These calculated values have been blurred a little, so none is exact.

System: a Σ9(221) grain boundary in Cu with C in hole 1 and C for its roomy atom and its tight atom taken out; functional: approximate r²SCAN (Ansatz, relaxing); segregation energy normalized by the number of defects: -1.65 eV.
For a system consisting of the Mo Σ13(510) GB with two S interstitials (sites 1 and 2), the approximate LDA (VASP, on a learned potential's structure) segregation energy normalized by the number of defects is about -2.01 eV.
We report the approximate r²SCAN segregation energy normalized by the number of defects for the Mo Σ5(210) grain boundary with substitutional C at the tight site as about -2.25 eV.
In this work, the segregation energy normalized by the number of defects for a vacancy-containing Ru (11-23) grain boundary (large-volume Ru site vacant) at the approximate r²SCAN level is about -2.13 eV.
When a Σ3 twist (110) grain boundary in Cu, second form, with its roomy atom taken out and its tight atom taken out, in a 3-fold cell is treated with approximate r²SCAN, the segregation energy normalized by the number of defects is 0.00 eV.
Going by approximate r²SCAN, the segregation energy normalized by the number of defects for a (11-23) grain boundary in Ru, second form, with S in hole 2 should be about -2.12 eV.
For the segregation energy normalized by the number of defects of a Σ11(113) copper grain boundary containing an interstitial silicon impurity at site 1, approximate r²SCAN yields about 0.2 eV.
